Rough figures, taken from calculations and perturbed at random

Calculations on a complex of the Nb-on-Hf substitution and an empty Hf lattice site at nearest-neighbour separation in baddeleyite-type HfO2 with approximate HSE06 (remark: Nb_Hf–v_Hf(-4) may not be converged; Nb_Hf–v_Hf can rearrange into a lower defect) yield a charge transition level (-3/-4) below the conduction band minimum of 0.97 eV.